Estimates, from a fitted model

For each compound: ML-estimated coefficient of linear thermal expansion [10⁻⁶/K]; ML-estimated Debye temperature [kelvins]
Mn6Si2Cu is 14.8 491
Ni$_{0.78}$Zn$_{0.22}$S is 11.5 336
Mg$_{0.8}$Fe$_{0.2}$CoSiO$_{4}$ is 8.7 632
Ca$_{2}$GdTaO$_{6}$ is 9.1 456
PRuO$_{4}$ is 7.9 498
EuVS$_{4}$ is 12.9 244
Hf0.9Nb0.1C0.94 is 7.4 557
Mg3(InSe3)2 is 9.2 206